Estimates from a network trained on simulations for materials that may not exist:

Pt-Zn-Al compound Pt2Zn2Al [Imma] by ML-r²SCAN => elastic constant C13 114 GPa
Ca-Li-Al compound Ca2Li3Al5 [P-4m2] by ML-r²SCAN => imaginary part of the interband dielectric function at 5 eV 3.97
lanthanum scandium germanide LaScGe3 [P6_3/mmc], (10-11) surface by ML-r²SCAN => direction-averaged surface stress (tensile positive) 0.95 N/m
Ba3LuO3As [P6_3/mmc] by ML-r²SCAN+SOC => valence-band linear Rashba/Dresselhaus spin-splitting coefficient 0.0000 eV Å
Pt-Cu-Zn compound Pt3CuZn4 [P4/mmm] by ML-r²SCAN => magnetization 0.040 T
HfAlBO5 [P2_12_12_1] by ML-r²SCAN => maximum phonon gap width Δω_max 49 cm^-1
Ag3In3Zn8Mg6Te8Se12 [C2/m] by ML-r²SCAN+SOC => spin splitting of the conduction band 0.0 meV
Zn-Co-Ir-Pt compound ZnCo28Ir2Pt [Cm] by ML-r²SCAN => DOS at the Fermi level (SOC included) 0.74 per eV per atom
V-Mn compound V10Mn [C2/m] by ML-r²SCAN => elastic constant C12 118 GPa
magnesium beryllium zinc oxide MgBeZn8O10 [Cm] by ML-r²SCAN => elastic modulus 136 GPa
manganese ruthenium oxide MnRu4O3 [Cm] by ML-r²SCAN => ν 0.309
Cu2Pu4BaRb2S15 [C2] by ML-r²SCAN+rVV10 and r²SCAN => polaron effective mass m*p (electron) 3.71 m₀